Calculated results with some random noise added

approximate HSE06 gives a complex of Mg substituting for In and the V_In defect at nearest-neighbour separation in bixbyite In2O3 (Ia-3) a binding energy evaluated at mid-gap of 0.77 eV.
approximate HSE06 gives the +2 state of Ti_i in zinc-blende InP (unpaired electrons: 2) a diffusion barrier (in all three dimensions) of 1.5 eV.
approximate HSE06 gives B on the Si sublattice immediately neighbouring one C atom in place of a host O atom in quartz (SiO2) (P3221) (remark: B_Si–C_O(+3) may not be converged; the host may rearrange around B_Si–C_O(+3)) a pair binding energy (B_Si(+1) + C_O(+2) → B_Si–C_O(+3)) of 6.17 eV.
approximate HSE06 gives the nearest-neighbour configuration of the Si-on-C substitution and Sc at a site normally held by Si in 4H-SiC a +1/0 thermodynamic level below the CBM of 2.35 eV.
approximate HSE06 gives a C vacancy beside a Ge_C substitution in C (Fd-3m) a transition level above valence band (0/-1) of 2.04 eV.
approximate HSE06 gives a complex of interstitial fluorine and a F_i interstitial in CaF2 (Fm-3m) a binding energy (positive if they attract) (F_i(-1) + F_i(-1) → F_i–F_i(-2)) of -0.17 eV.
approximate HSE06 predicts that a single N vacancy immediately neighbouring C substituting for B in cubic BN (remark: C_B–v_N can rearrange into a lower defect; v_N can rearrange into a lower defect) has a binding energy of the 0 complex of 3.04 eV.
approximate r2SCAN gives the +2 state of Ag in interstitial configuration in LaAlO3 (R-3c) (rhombohedral, unpaired electrons: 1) a diffusion barrier (in all three dimensions) of 1.49 eV.
approximate HSE06 gives Cl on O's site next to Hf on Al's site in α-Al2O3 (remark: Cl_O–Hf_Al(0) has rearranged away from the named sites; the host may rearrange around Cl_O–Hf_Al(0)) a binding energy (positive if they attract) (between neutral defects) of 2.85 eV.
approximate HSE06 predicts that the Sc_Zr-F_i complex in monoclinic ZrO2 (P21/c) (remark: Sc_Zr–F_i can rearrange into a lower defect; F_i can rearrange into a lower defect) has a binding energy with the Fermi level at the conduction band's bottom of -0.42 eV.
approximate HSE06 gives a Hf_Ge substitution paired with substitutional yttrium on the germanium sublattice in alpha-quartz GeO2 (P3121) (remark: Hf_Ge–Y_Ge(-1) is lower with its parts further apart; Y_Ge can rearrange into a lower defect) a binding energy (positive if they attract) (Fermi level at the conduction band's bottom) of -0.33 eV.
approximate HSE06 predicts that an extra H atom between lattice sites directly beside a single Al atom replacing Hf in monoclinic HfO2 (P21/c) has a distance of the 0/-2 level below the conduction band of 1.58 eV.
approximate HSE06 gives a complex of the Ga interstitial and Zn substituting for Ga at nearest-neighbour separation in wurtzite GaN (remark: Zn_Ga–Ga_i(+2) has rearranged away from the named sites) a binding energy of the +2 complex of 3.08 eV.
approximate HSE06 predicts that a complex of Ca on the Ga site and a F_O substitution in β-Ga2O3 has a neutral complex dissociation energy of 4.12 eV.
approximate HSE06 gives N on O's site in cubic Sc2O3 a transition level above valence band (+4/+2) of 1.48 eV.
approximate r2SCAN predicts that Ag on interstitial sites in the +2 charge state in crystalline InGaZnO4, with Ga and Zn ordered in rows (unpaired electrons: 1) (remark: In r2SCAN a form with the displaced host atom further from the guest, or the host further rearranged, lies up to 0.2 eV below the lowest compact form) has a migration barrier (along [0 1 0]) of 0.61 eV.
approximate HSE06 predicts that Zn interstitial in charge state 0 in Si (diamond-cubic) has a diffusion barrier (in all three dimensions) of 1.09 eV.
approximate HSE06 gives substitutional lanthanum on the hafnium sublattice next to lanthanum replacing a hafnium atom in HfZrO4 (Pc) (an ordered alloy) (remark: the host may rearrange around La_Hf–La_Hf(+2); the host may rearrange around La_Hf–La_Hf(0); La_Hf–La_Hf can rearrange into a lower defect) a +2/0 ionization level above the VBM of 0.62 eV.
approximate HSE06 predicts that C atom at an interstitial site in charge state -2 in AlN (wurtzite) (remark: In r2SCAN a form with the displaced host atom further from the guest, or the host further rearranged, lies up to 0.1 eV below the lowest compact form) has a diffusion barrier (in all three dimensions) of 1.92 eV.
approximate r2SCAN gives the +1 state of interstitial W atoms in CdTe (F-43m) (zinc-blende, unpaired electrons: 3) (remark: The search reached its limit of time before it had tried every likely hop, so a lower path is likelier than usual; If the spin changes on the way, to 5 unpaired electrons, the barrier in r2SCAN could be as low as 0.75 eV) a migration barrier (in all three dimensions) of 1.2 eV.
approximate HSE06 predicts that Ga on As's site next to Zn on Ga's site in zinc-blende GaAs (F-43m) has a ε(-1/-2) referenced to the valence band edge of 1.43 eV.
approximate HSE06 predicts that the Al_Mg-Li_Mg complex in rock-salt MgO has a complex binding energy, Al_Mg(+1) + Li_Mg(0) → Al_Mg–Li_Mg(+1) of 0.25 eV.
approximate HSE06 gives Mg substituting for Ga paired with the P vacancy in zinc-blende GaP (remark: v_P can rearrange into a lower defect) a binding energy associated with Mg_Ga(-1) + v_P(-2) → Mg_Ga–v_P(-3) of 0.06 eV.
approximate HSE06 gives Hf on Y's site in cubic Y2O3 (Ia-3) a 0/-1 thermodynamic level (from VBM) of 5.23 eV.